Surrogate-model predictions

With estimated HSE06, we obtain for the (C_N–In_Si) defect complex in beta-silicon nitride a binding energy E_b (positive = bound) for (C_N-In_Si)⁻¹ formed from C_N⁰ + In_Si⁻¹ of -0.01 eV.